Values estimated by a neural network for materials that may not exist (not first-principles results).

| crystal | symmetry | method | mean sound velocity v$_m$ [km s⁻¹] |
|---|---|---|---|
| RaNiO3 | Pnma | ML-r2SCAN+U | 2.20 |